Machine-learning estimates, not calculations

ML-estimated hybrid DFT (HSE06) run on C in Fd-3m, interstitial N next to interstitial vanadium (V, which isn't a vacancy) (remark: shallow levels aren't counted) finished: transition level ε(0/-) measured from the VBM = 5.09 eV
ML-estimated HSE06 run on alpha-Al2O3, vacancy left by a missing O atom directly beside an interstitial Cu atom finished: reaction energy gain for v_O(0) + Cu_i(+1) → v_O–Cu_i(+1) = 1.93 eV
estimated HSE06 run on crystalline InGaZnO4, with Ga and Zn ordered in rows, vacancy on the Ga site beside Ti replacing an In atom finished: binding energy (attraction positive) for Ti_In(+1) + v_Ga(-2) → Ti_In–v_Ga(-1) = 0.9 eV
estimated r2SCAN run on rhombohedral LiTaO3, interstitial Fe atom, q = +3 finished: rate-limiting migration barrier = 1.76 eV
ML-estimated HSE06 run on 2H-WSe2, complex of an extra K atom between lattice sites and a single Cl atom replacing Se at nearest-neighbour separation finished: binding energy for Cl_Se(+1) + K_i(+1) → Cl_Se–K_i(+2) = -0.31 eV
estimated HSE06 run on cubic CdTe, complex of germanium replacing a cadmium atom and an I_Te substitution (remark: shallow levels aren't counted) finished: transition level for +3/+1 relative to the VBM = 0.26 eV
estimated HSE06 run on monoclinic ZrO2 in P21/c, complex of iron in place of one zirconium atom and a F_i interstitial finished: complex binding energy with E_F at the host's own trapped hole's level = 0.08 eV
ML-HSE06 run on SiO2 in P3221, mobile interstitial Bi with charge +5, α-quartz finished: kinetic barrier to long-range diffusion = 1.45 eV
estimated HSE06 run on rutile GeO2 in P42/mnm, substitutional zinc on the germanium sublattice paired with a Mn_i interstitial finished: E_B (neutral) = 6.06 eV
ML-estimated HSE06 run on zinc-blende BAs, Al on B's site next to Sr on B's site (remark: shallow levels aren't counted) finished: ε(0/-1) − E_V = 0.93 eV
estimated HSE06 run on rhombohedral LaAlO3, nearest-neighbour pair of substitutional Re on the La site and a vacancy on the La sublattice (remark: shallow levels aren't counted) finished: energy of the +2/+1 transition below the conduction band bottom = 5.1 eV
ML-estimated HSE06 run on 4H-SiC, O_C-Sc_Si pair finished: reaction energy gain for O_C(+1) + Sc_Si(-1) → O_C–Sc_Si(0) = 2 eV
surrogate HSE06 run on HfO2 in P21/c, Fe on the Hf site paired with a Hf vacancy in charge state 0, monoclinic finished: hopping barrier for long-range diffusion = 3.11 eV
ML-estimated HSE06 run on wurtzite AlN, complex of K substituting for Al and Si in place of one Al atom finished: binding energy (positive if they attract) (K_Al(+1) + Si_Al(+1) → K_Al–Si_Al(+2)) = 0.2 eV
ML-predicted HSE06 run on β-Ga2O3 in C2/m, 1NN complex of Ba substituting for Ga with the Sc_Ga substitutional defect finished: binding energy of the +1 complex = 0.23 eV
surrogate HSE06 run on cubic Sc2O3, interstitial manganese beside aluminum substituting for scandium finished: pair binding energy at total charge +1 = 0.68 eV